Wherever a method is named below, the value is a machine-learned estimate of what it would give, not a calculation or measurement. Some random noise has been added.

The surrogate r2SCAN+rVV10 prediction for the relaxed work of separation (impurity left on the energetically preferred surface) of the Al(001)/Al-ended AlB2(0001) (aluminium diboride structure) stack with 0.55 ML of F between the layers (remark: this method has passed no lab check, and failed one on pairs that react) is 1.14 J/m².
Here the relaxed work of adhesion for the Ta(110)/Ti-ended Mn5Si3-type Ti5Si3(0001) stack with 9.8e14 atoms/cm² of F between the layers (remark: not checked against measurements) is given by surrogate r2SCAN as 1.00 J/m².
We report the surrogate r2SCAN work of separation after relaxation for the Ga(010)-on-rutile-type MgF2(100) interface carrying 13.4 F atoms per square nanometre (remark: not checked against measurements) as 0.4 J/m2.
The entry for the Cu(111)-on-tugarinovite-type MoO2(010) interface carrying 2.5e14 atoms/cm² of Mg (remark: not checked against measurements) records the surrogate r2SCAN relaxed work of separation (cost per unit area of detaching the film, with the impurity on the more favourable face) as 0.87 J/m2.
Checked the surrogate r2SCAN work of adhesion (energy per area to part the interface into relaxed surfaces, leaving the impurity where the energy is lower) for Sb(0001) on B-ended aluminium diboride-type ScB2(11-21) with a sheet density of 1.2e15 B atoms per cm² where the two meet (remark: not checked against measurements) and got 0.17 J/m².
Based on surrogate r2SCAN+rVV10, the relaxed separation energy per unit area for rutile-type SnO2(101) coated with Cu(111), with 7.4e14 atoms/cm² of Si at the boundary (remark: this method failed a lab check: a work of adhesion's change between two substrates) is estimated at 2.35 J/m².
With surrogate r2SCAN, the relaxed film-substrate work of separation for the TiN(001)/Mo-ended Mo3Si(110) (A15 structure) stack with B at 6.0 atoms per nm² between the layers (remark: not checked against measurements) is 1.5 J/m².
Note that the surrogate r2SCAN relaxed separation work for the Ce(111)/delafossite-type PtCoO2(11-20) boundary decorated with a sheet density of 1.3e15 C atoms per cm² (remark: not checked against measurements) is 1.7 J/m2.
Evaluating the relaxed work of separation (cost per unit area of detaching the film, with the impurity on the more favourable face) for an interface holding Al at 11.6 atoms per nm² between K(110) and MoC(10-11) (tungsten carbide structure) (remark: not checked against measurements) with surrogate r2SCAN gives 0.9 J/m².
Based on surrogate r2SCAN, the relaxed work of separation for Hf(0001) in contact with baddeleyite-type HfO2(111) across an interface containing a sheet density of 7.5e14 N atoms per cm² (remark: not checked against measurements) is estimated at 1.87 J/m².
For the Cu3Au(111)/IrO2(110) (rutile structure) junction incorporating S impurities at 5.8e14 cm⁻² (remark: not checked against measurements), surrogate r2SCAN gives the relaxed separation energy per unit area as 0.5 J/m².
Entry for a layer of Au(001) on a substrate of Fe2P-type Pd2Si(11-21) with C impurities at 7.5e14 cm⁻² sandwiched between them (remark: this method has passed no lab check, and failed one on pairs that react): surrogate r2SCAN+rVV10 relaxed work of separation (cost per unit area of detaching the film, with the impurity on the more favourable face) = 1.10 J/m².
Entry for an overlayer of Sr(111) on Ta-ended Ta2N(10-11) (ε-Fe2N structure) with 9.4 atoms/nm² of B at the buried interface (remark: this method has passed no lab check, and failed one on pairs that react): surrogate r2SCAN+rVV10 separation energy per unit area (after relaxation, impurity kept on the side that minimizes the energy) = 2.99 J/m2.
